Estimates, from a fitted model

# ML-estimated thermionic work function [eV]; ML-estimated enthalpy of formation [eV/atom]; ML-estimated Debye temperature [K]; ML-estimated room-temperature thermal conductivity [W/(m K)]; ML-estimated highest optical mode frequency [cm-1]
Sb2Te2O is 4.84 -0.49 178 0.87 391
CeB₁₂ (No. 225) is 3.29 -0.37 970 44.5 1174
Sb₀.₀₂P₀.₉₈ is 4.42 -0.01 308 14.2 495
Gd₀.₉₇Dy₀.₀₃B₆ is 3.77 -0.47 613 34.1 1302
W₆Ca is 2.79 0.12 310 34.7 292
CuScP₂Se₆ is 5.29 -0.64 192 3.29 503
Zn₀.₅₃Sn₁.₄₇N₂ (No. 186) is 4.56 -0.02 419 14.3 673
ZrK₂H₆ is 3.13 -0.43 390 3.52 1510
La₀.₁₄Sr₀.₈₆B₆ is 2.85 -0.46 812 17.7 1226
CeCuSb3 is 4.24 -0.63 215 2.11 191
K₉Ge₁₂Au₄ is 2.99 -0.27 187 1.02 296
SnPbSe2 is 4.64 -0.46 184 0.95 67.0
ZrSe₀.₃S₁.₇ is 5.30 -1.7 265 5.1 334
AlZr₂Na₃Se₇ is 4.37 -1.4 213 0.74 369
BiSeCl is 5.16 -0.67 149 0.98 227
SnFeSe₃ is 5.00 -0.42 186 2.49 260
TbAs₆Te₂ (No. 189) is 4.56 -0.47 236 1.52 245
BeRh₃ (No. 63) is 4.97 -0.23 434 49.8 381
MnAsS₃ is 5.37 -0.53 251 2.80 410
Ti₀.₈₆₇Fe₁.₄₆₃Ge₀.₇₅Sb₀.₂₅ is 4.54 -0.43 436 5.1 346
CoSb₂S₆ is 5.07 -0.29 257 2.82 405
CeZn6 is 4.04 -0.29 313 23.3 235
As6W5 is 4.86 -0.11 368 8.1 294
Zn₁.₈Sn₀.₂N₂ is 4.79 -0.08 478 8.4 730